Output of a DFT surrogate for real and hypothetical materials

Crystal; Symmetry; Theory; Result
(11-20)-oriented Eu2AlCuO6 surface; P63/mmc, no. 194; ML-DFT-r2SCAN; surface energy per unit area 1.18 J/m2
Zn3Mo2N4; R-3m; ML-DFT-r2SCAN; ħω_p 3.07 eV